Estimated by a model fitted to DFT

compound	theory	remark	work of separation [J/m²]
Ca4Sb2O (001) on top of NiF2 (100)	ML-predicted r2SCAN+rVV10	-	0.97
Pm-3m CuAu3(110) on P63/mmc Mg(10-11)	ML-predicted r2SCAN+rVV10	-	2.85
P4/mcc NbTe4(110) on P-3m1 SiTe2(0001)	ML-predicted r2SCAN+rVV10	-	0.25
K(110) on Nb2O5(100) (B-type pentoxide structure)	ML-predicted r2SCAN+rVV10	this method failed a lab check: a work of adhesion's change between two substrates	1.15
Y2BiO2 (001) on top of SiSe2 (110)	ML-predicted r2SCAN+rVV10	this method failed a lab check: work of separation	1.99
MnAs (10-10) on top of TiN (100)	ML-predicted r2SCAN+rVV10	-	0.9
Ag2ZnSiS4 (010) on top of YCuS2 (001)	ML-predicted r2SCAN+rVV10	-	0.5
PbS (110) on top of NaI (100)	ML-predicted r2SCAN+rVV10	-	0.27
Co2MnSn (100) on top of cubic ZrO2 (111)	ML-predicted r2SCAN+rVV10	this method failed a lab check: work of separation	1.76
P63/mcm Zr5Ge3(10-10) on I4/mmm TiGa3(001)	ML-predicted r2SCAN+rVV10	-	3.35
Ni3N (0001) on top of MoO3 (100)	ML-predicted r2SCAN+rVV10	this method failed a lab check: work of separation	1.43
ErMg (111) on top of Cu (111)	ML-predicted r2SCAN+rVV10	-	2.8